Neural-network predictions

ML-HSE06 predicts that a La-on-Ba substitution in BaTiO3 [R3m, No. 160] (remark: further charges may be stable) has a (+1/0) CTL above the VBM of 3.59 eV.
ML-r²SCAN with HSE06 band edges gives a Cl-on-O substitution in GaVO4 [Cmcm, No. 63] (remark: further charges may be stable) a (+1/0) CTL above the VBM of 2.91 eV.
ML-HSE06 predicts that an I-on-O substitution in SrSnO3 [I4/mcm, No. 140] (remark: further charges may be stable) has a (+1/0) CTL above the VBM of 3.46 eV.
ML-r²SCAN+rVV10 with HSE06 band edges gives a W-on-Zn substitution in ordered ZnSe0.8S0.2 [Imm2, No. 44] (remark: further charges may be stable) a (+1/0) CTL above the VBM of 1.58 eV.
ML-HSE06 gives a Hf-on-Y substitution in Sr2Y2Se5 [C2/m, No. 12] (remark: further charges may be stable) a (+1/0) CTL above the VBM of 2.25 eV.
ML-HSE06 predicts that a native N interstitial in Cd2O(GeN2) [R-3m, No. 166] (remark: further charges may be stable) has a (+1/0) CTL above the VBM of 1.16 eV.
ML-r²SCAN with HSE06 band edges gives a Fe-on-Zn substitution in ordered inverse spinel Zn2SnO4 [P4_122, No. 91] (remark: further charges may be stable) a (+1/0) CTL above the VBM of 2.78 eV.
ML-r²SCAN with HSE06 band edges gives a Ca-on-Zn substitution in ZnBe3Se4 [P-43m, No. 215] (remark: further charges may be stable) a (+1/0) CTL above the VBM of 0.14 eV.
ML-HSE06 predicts that an Al-on-Zn substitution in ordered ZnSe0.2S0.8 [I-4m2, No. 119] (remark: further charges may be stable) has a (+1/0) CTL above the VBM of 3.06 eV.
ML-r²SCAN with HSE06 band edges predicts that a native P interstitial in Sr4SiP4 [P4_2/nmc, No. 137] (remark: further charges may be stable) has a (+1/0) CTL above the VBM of 0.76 eV.
ML-DD-RSH-CAM predicts that N on the Ga site in ordered Ga0.5Al0.5N [P-4m2, No. 115] (remark: further charges may be stable) has a (+1/0) CTL above the VBM of 2.54 eV.
ML-DD-RSH-CAM gives O vacancy in SrAl2O4 [P21/m] (remark: further charges may be stable) a (+1/0) CTL above the VBM of 5.56 eV.